* amorphous Te62Bi23Zr10Hf5 oxide: ML-r2SCAN+rVV10 (remark: a learned potential made the glass) mass density ρm 6.30 g cm⁻³